These notes report only estimates from a machine-learned model of what the named methods would give, not calculations or measurements. Some random noise has been added.

ML-estimated HSE puts the pair binding energy (energy of the isolated neutral defects minus that of the neutral pair) for the nearest-neighbour configuration of tellurium substituting for Se and a single phosphorus atom replacing Se in ML WSe2 at 0.8 eV.
For an interstitial N atom next to N substituting for P (Nᵢ–N_{P}) in InP, the binding energy (positive if they attract) (between neutral defects) at the ML-estimated HSE level of theory is 0.8 eV.
The ML-estimated HSE prediction for the binding energy (positive if they attract) (between neutral defects) of F on As's site next to interstitial Sc in zinc-blende AlAs (F-43m) is 0.63 eV.
As for the titanium–bromine complex (Ti_i–Br_O) in zinc oxide, the pairing energy for neutral pair from neutral constituents (isolated defects minus complex) with ML-estimated HSE comes out at about -1.0 eV.
The table lists the ML-estimated HSE complex binding energy (positive means attraction) for neutral pair from neutral constituents for the Li-Cl pair (Li_W–Cl_S) in 2H-WS2 (P6_3/mmc, #194) as 1.95 eV.
Going by ML-estimated HSE, the binding energy of the complex (positive = bound) for neutral pair from neutral constituents for substitutional Te on the O site adjacent to substitutional B on the Ti site (TeO–BTi) in anatase (titanium dioxide) should be 3.0 eV.
Within the ML-estimated HSE approximation, the complex binding energy for neutral defects (> 0 is attractive) for Re$_\text{Ti}$-F$_\text{i}$ in anatase titanium(IV) oxide takes the value about 1.8 eV.
Turning to an extra zirconium atom on the monolayer directly beside arsenic on the Se sublattice in ML MoSe2, the ML-estimated HSE neutral-state binding energy amounts to about 1.5 eV.
The short answer is that the ML-estimated HSE binding energy of the complex (neutral pair from neutral constituents, positive if bound) for a defect pair of an Al-for-W substitution and a N-for-S substitution in 2H-tungsten disulphide is 0.6 eV.
We consider the Y-Zn pair (Y<sub>Ti</sub>–Zn<sub>i</sub>) in rutile (TiO<sub>2</sub>), for which the ML-estimated HSE E<sub>bind</sub> for neutral pair from neutral constituents (energy cost of separating the pair) is 3.3 eV.
For the Vac(Al)–Auᵢ center in theta-aluminum oxide, ML-estimated HSE gives the Eb for neutral pair from neutral constituents (isolated defects minus complex) as 7.68 eV.
